Values estimated by a neural network for real and hypothetical materials (not first-principles results):

Formula & Symmetry & Functional & Remark & Result \\
\hline
melt-quenched amorphous Hf–Y–O (28.5 at.% Hf, 5.8 at.% Y and 65.7 at.% O) & - & ML-r2SCAN+rVV10 & a learned potential made the glass & elastic modulus 144 GPa \\
cubic W31Ag(331) surface & Fm-3m, cubic & ML-RPBE & - & E_ads of CH3 (RPBE) 0.1 eV \\